# Surrogate-model predictions (not calculations)

DyTcB4 (Cmmm); ML-DFT (r2SCAN) (remark: 4f levels left out); estimated energy gap 0.0 eV
strontium dioxide (SrO2) (I4/mcm); ML-r²SCAN+rVV10; estimated energy gap 3.2 eV
Rb2CdZrS4 (I-42m); ML-DFT (r2SCAN); estimated energy gap 3.1 eV
Fe9Sn2Te4Se8S16 (P212121); ML-r²SCAN+U; estimated energy gap 0.8 eV
triclinic La2W2O9; ML-r²SCAN+rVV10; estimated energy gap 3.5 eV
beryllium silicon nitride (BeSiN2) (P212121); ML-DFT (r2SCAN); estimated energy gap 5.7 eV
Fr3Ba2NpSe6 (C2/m); ML-r²SCAN+rVV10; estimated energy gap 0.6 eV
Cs2Rb3Nb3Sn2Te10 (C2/c); ML-r²SCAN+rVV10; estimated energy gap 0.9 eV